Approximate values: calculated results with some random noise added.

With approximate r²SCAN+rVV10 with HSE06 band edges, the valence band lineup (ZnGeO3 measured from CuI) for R-3 ZnGeO3(0001) on F-43m CuI(111)A is about -2.21 eV.
For Se in place of N at the interface of AlN on GaN(0001) (2.85×10¹⁴ per cm²), we find the approximate HSE segregation energy E_seg from the GaN interior to be 0.0 eV.
In the case of Ga migration by the interstitial mechanism in Al2O3 (C2/m, θ-phase, charge +1), the upper limit of the migration energy within the (0 0 1) plane from approximate r²SCAN is about 2.21 eV.
With exchange and correlation described by approximate r²SCAN, the energy of the interstitial configuration in the interior of the In0.5Ga0.5P layer, measured from the primary interface site for interstitial H at the In0.5Ga0.5P/GaAs(001) interface (1.56 × 10¹⁴ atoms per square centimeter) is about -0.06 eV.
For the energy barrier for migration within the (0 0 1) plane for He_i diffusion in YOF (yttrium oxyfluoride) (R-3m, rhombohedral, neutral), the approximate HSE value is about 2.12 eV.
For the interface of GaAs grown on (110) germanium, the approximate HSE conduction band lineup (GaAs measured from Ge) is -0.11 eV.
According to approximate r²SCAN, the average segregation energy per defect for a (10-13) ruthenium grain boundary in its second structural form with one S atom each on the spacious and tight substitutional sites equals about -1.27 eV.
Approximate HSE puts the E_b (isolated defects minus complex) for neutral defects for the Hf_Si–Al_Si center in alpha-quartz silica at about 0.2 eV.
For the Zn/GaSb(100) contact (remark: this method failed a lab check: a barrier's change between two contacts on one III–V crystal; this method failed a lab check: a barrier's change between two nitrides or other such compounds on Si or Ge), approximate r²SCAN with HSE06 band edges gives the n-type Schottky barrier as about 0.2 eV.
Using approximate HSE, we find that the E_b (isolated defects minus complex) for Fermi level at the host's own trapped hole's level for the H_i–S_O center in beta-gallium oxide (remark: S_O–H_i(+5) may not be converged; the host may rearrange around S_O–H_i(+5); S_O(+4) may not be converged; the host may rearrange around S_O(+4)) is -0.81 eV.
Our approximate HSE estimate of the metastable transition level (6+/5+) above E_v for the Hf_Al–C_O center in α-alumina (remark: C_O–Hf_Al(+5) may not be converged; the host may rearrange around C_O–Hf_Al(+5)) is about 0.0 eV.
Result for Sb in place of As at the interface of Al0.5Ga0.5As on GaAs(001) (0.78×10¹⁴ per cm²), approximate r²SCAN level, segregation energy E_seg from the Al0.5Ga0.5As interior: about -0.12 eV.
